{"compound": "orthorhombic Mg₁₄YSi", "space_group": "Amm2, No. 38", "system": "(011) facet", "method": "ML-DFT-r2SCAN", "E_surf [J/m^2]": 0.74}
{"compound": "rhombohedral GaSiS", "space_group": "R3̄m, No. 166", "method": "ML-r2SCAN+rVV10", "estimated bandgap energy [eV]": 1.31}
{"compound": "trigonal Al₂MgC₂", "space_group": "P3̄m1, No. 164", "system": "Li(Mg)", "method": "ML-DFT-HSE06", "remark": "further charges may be stable", "charge-state transition level (−/0) referenced to the VBM [eV]": 0.00}
{"compound": "GdB2 on GaAs(110)", "method": "ML-DFT-r2SCAN", "interface energy E_int [J/m^2]": 0.07}
{"compound": "hexagonal GaYCa", "space_group": "P6₃/mmc, No. 194", "system": "(112̄0) facet", "method": "ML-DFT-r2SCAN", "work function [eV]": 3.18}
{"compound": "P4/mmm MnPd(101) on P3121 AlPO4(10-10)", "method": "ML-r2SCAN+rVV10 with HSE06 band edges", "remark": "this method failed a lab check", "n-type barrier height [eV]": 1.37}
{"compound": "Sr2LuNbO6", "space_group": "Fm-3m", "method": "ML-DFT-r2SCAN", "electron effective mass [mₑ]": 0.83}
{"compound": "monoclinic AuZr₂P", "space_group": "P2₁/m, No. 11", "system": "(012) facet", "method": "an ML model of the study of adsorption in HSE06 (starting from r2SCAN's structures)", "HSE06 adsorption energy of CH₃ [eV]": 0.10}
{"compound": "monoclinic SnCdAg₂Te₄", "space_group": "Pc, No. 7", "system": "Cd(Ag), in the growth limit that most favours this defect", "method": "ML-r2SCAN+rVV10 with HSE06 band edges", "remark": "further charges may be stable", "formation energy (EF = Eg/2) [eV]": 0.30}
{"compound": "hexagonal Sc₂BP₃O₁₂", "space_group": "P6₃/m, No. 176", "system": "(0001) facet", "method": "ML-DFT-r2SCAN", "valence band maximum below the vacuum level [eV]": 6.54}
{"compound": "crystalline AlTa on a-HfO₂", "method": "ML-DFT-r2SCAN", "remark": "a learned potential made the glass; this method failed a lab check", "Φm,eff [eV]": 3.70}
{"compound": "Sc15Ag10Te12P5Se8", "space_group": "Immm", "method": "ML-DFT-r2SCAN", "electron-phonon resistivity at 300 K [uOhm cm]": 73}